ML estimates for real and hypothetical materials (not calculations)

At the ML-r2SCAN+U level, Li2VF4 [#74] shows a formation energy of -3.07 eV per atom. At the ML-RPBE level, the AuSn4SeS2 (001) surface [#10] shows an adsorption energy of OH by RPBE of 0.22 eV. At the ML-r2SCAN level, In-doped Ag at 500 K shows a free energy of segregation to grain boundaries of -0.13 eV. At the ML model of a dielectric-dependent hybrid + SOC level, the β-(Al0.25Ga0.75)2O3/β-Al0.75In0.25GaO3 heterojunction grown on β-Al0.5In0.25Ga1.25O3(010) (remark: this method failed a lab check) shows an electron barrier from the first layer into the second of 0.05 eV. At the ML-r2SCAN+rVV10 level, the C14H19NO3 (102) surface [#4] shows a surface energy of 0.12 J/m². According to ML-r2SCAN, the HgGa2S2 (11-20) surface [#166] has an ionization energy of 5.75 eV. At the ML-r2SCAN level, amorphous Co65Ta28B7 (remark: a learned potential made the glass; the modulus is about 15% above a fully relaxed glass's) shows a Young's modulus of 174 GPa. At the ML-r2SCAN+rVV10 level, a-ScBaON (28.5 at.% Sc, 16.7 at.% Ba, 45.5 at.% O and 9.3 at.% N) (remark: a learned potential made the glass) shows a formation energy of -3.13 eV/atom. At the ML-RPBE level, the (110) surface of Ta4CoBe [P4/mcc] shows an adsorption energy of N by RPBE of -2.38 eV. According to ML-r2SCAN+rVV10 with HSE06 band edges, tetragonal WO3(001) contacted by cubic FeNi3(100) (remark: this method failed a lab check) has an electron barrier of -0.79 eV. At the ML-r2SCAN, quasi-harmonic to first order level, elpasolite Rb2KFeF6 shows a mean linear thermal expansion at 300 K by r2SCAN of 27.9 10⁻⁶/K. At the ML-r2SCAN level, Si2Ni2RuPt [#26] shows a formation energy of -0.57 eV per atom. According to ML-r2SCAN, HfNbV4 [#216] has a shear modulus of 16.8 GPa. According to ML-r2SCAN, Sr2SnSiAs4 [#15] has a shear modulus of 23.4 GPa. At the ML model of a dielectric-dependent hybrid + SOC level, the SrSnO3/LaSc0.75Lu0.25O3 heterojunction grown on LaInO3(001) (remark: this method failed a lab check) shows an electron barrier from the first layer into the second of 2.94 eV. At the ML-HSE06 + SOC level, the MgSe/InAlAs (18.75% In) heterojunction grown on AlAs(110) (remark: this method failed a lab check) shows an electron barrier from the first layer into the second of -0.08 eV. According to ML-r2SCAN, the Ti2Si (111) surface [#62] has a surface energy of 2.18 J/m². At the ML-r2SCAN level, one beryllium and one iron atom with their lattice sites swapped in FeBe12 [#139] (charge: 0) shows an energy to exchange two nearby atoms of 1.45 eV. At the ML-r2SCANh level, MgHgIn4Si2N8 [#7] shows an electronic permittivity of 5.68. At the ML-r2SCAN+rVV10 with HSE06 band edges level, a Ru(0001) contact to 1L-GeS (remark: this method failed a lab check) shows an electron barrier of 0.87 eV. At the ML-r2SCAN level, Sr2Ta3Zr5Pt10 [#12] shows a bulk modulus of 127 GPa. At the ML-r2SCAN level, crystalline BiZrN2 on amorphous ZrO2 with 7 O/nm² between them (remark: a learned potential made the glass; this method failed a lab check) shows an effective work function of 4.64 eV. At the ML-r2SCAN level, the amorphous SiO2/HfO2 interface with 10.9×10¹⁴ cations per cm² (50% Ga, 50% In) added as an oxide layer (remark: a learned potential made the glass; this method failed a lab check; the HfO2 is largely crystalline) shows a threshold shift of -0.037 V. At the ML-HSE06 level, Si26H22CuP4O10 [#2] shows a predicted band gap of 1.97 eV.